Surrogate-model predictions

At the surrogate HSE06 level, the complex formed by a N interstitial defect and Ni substituting for In in CuAu-I ordered InGaAs2 (ordered alloy structure) shows an Eb (Ni(In)⁻¹ + N(i)⁺¹ → (Ni(In)-N(i))⁰, positive if bound) of 0.83 eV.